{"formula": "Sb(0001)/1L-GaSe", "xc": "ML-r2SCAN+rVV10 with HSE06 band edges", "remark": "this method failed a lab check", "electron barrier height [eV]": 0.8}
{"formula": "Gd2MoO3(SeO3)3(1 -1 0) surface", "sg": "P-1, no. 2", "case": "from the bulk band edges", "xc": "ML-DFT (r2SCAN)", "E_vac − E_VBM [eV]": 7.2}
{"formula": "Ca8Ga2Si", "sg": "C2/m, no. 12", "case": "paired Si-on-Ca and Ca-on-Si antisites, charge: 0", "xc": "ML-DFT (r2SCAN)", "swap energy ΔE_swap for two nearby atoms [eV]": 2.4}
{"formula": "CoMo3N2(1 1 3) surface", "sg": "P4/nmm, no. 129", "xc": "ML-DFT (r2SCAN)", "E_vac − EF [eV]": 4.2}
{"formula": "YAg2Ga2", "sg": "P42mc, no. 105", "xc": "ML-DFT (PBEsol)", "bulk modulus [GPa]": 90}
{"formula": "amorphous Si92B8 at 3.035 g/cm³", "xc": "ML-r2SCAN+rVV10", "remark": "a learned potential made the glass", "formation energy [eV atom⁻¹]": 0.3}
{"formula": "film of Cmcm Ta3N5(110) on P21/c Ca3WO6(001)", "xc": "ML-r2SCAN+rVV10", "remark": "this method failed a lab check", "work of separation per unit area [J m⁻²]": 1.9}
{"formula": "MgMnV2O6", "sg": "Cm, no. 8", "xc": "ML-r2SCAN and HSE06", "low-frequency dielectric constant": 14}
{"formula": "CuY3S4(0001) surface", "sg": "R-3m, no. 166", "xc": "ML-r2SCAN+rVV10", "γ_surf [J m⁻²]": 0.5}
{"formula": "K2NdScSe4", "sg": "P2/c, no. 13", "xc": "ML-hybrid DFT (HSE06)", "remark": "4f levels left out", "estimated energy gap [eV]": 2.5}
{"formula": "film of Fm-3m NbN(100) on Fm-3m ThO2(111)", "xc": "ML-r2SCAN+rVV10", "remark": "this method failed a lab check", "work of separation per unit area [J m⁻²]": 1.3}
{"formula": "CuInSiTe4", "sg": "Pna21", "xc": "ML-r2SCAN+rVV10", "formation energy per atom [eV atom⁻¹]": -0.2}
{"formula": "B-terminated ReB2(0001)/Tl(0001) interface", "xc": "ML-r2SCAN+rVV10", "remark": "this method failed a lab check", "interface separation energy [J m⁻²]": 1.0}
{"formula": "Zr3PoCl7", "sg": "P1, no. 1", "xc": "ML-r2SCAN+rVV10", "electron effective mass m* [m₀]": 6}
{"formula": "NiCo3Sc6S6", "sg": "R-3", "case": "(02-21) surface", "xc": "ML-BEEF-vdW, on RPBE's structures", "energy of adsorption Ead of oxygen at the BEEF-vdW level [eV]": -1.5}
{"formula": "Co3ZrB(3 1 0) surface", "sg": "Pm-3m, no. 221", "xc": "ML-DFT (r2SCAN)", "E_vac − EF [eV]": 4.1}
{"formula": "Ca67Zr16Pd11Ti6 amorphous alloy", "xc": "ML-DFT (r2SCAN)", "remark": "a learned potential made the glass", "density [g/cm3]": 2.6}
{"formula": "hafnium (Hf)", "sg": "P63/mmc, no. 194", "case": "Rh at infinite dilution", "xc": "ML-DFT (r2SCAN)", "enthalpy of solution from the pure element [eV]": -0.2}
{"formula": "CuTi11O24(0 1 1) surface", "sg": "C222, no. 21", "xc": "ML-DFT (r2SCAN)", "γ_surf [J m⁻²]": 0.8}
{"formula": "La7Cu6RhO21", "sg": "P-1, no. 2", "xc": "ML-DFT (r2SCAN)", "optical dielectric constant": 13}
{"formula": "NbB2 on GaN(10-10)", "xc": "ML-r2SCAN with HSE06 band edges", "remark": "this method failed a lab check", "electron barrier height [eV]": 0.7}
{"formula": "K2La(NO3)5·2H2O", "sg": "Fdd2", "case": "(110) surface", "xc": "ML-DFT (r2SCAN)", "E_vac − E_VBM [eV]": 7.2}
{"formula": "pyrochlore indium germanate", "case": "hydrogen interstitial", "xc": "an ML model of the study of a defect (r2SCAN, against HSE06's band edges)", "remark": "further charges may be stable", "defect formation energy at mid-gap under the most favorable growth conditions [eV]": -0.1}
{"formula": "a-Ge5Si5Te74Se16", "xc": "ML-r2SCAN with HSE06's shift", "remark": "a learned potential made the glass; this method failed a lab check", "estimated optical band gap (Tauc) [eV]": 0.7}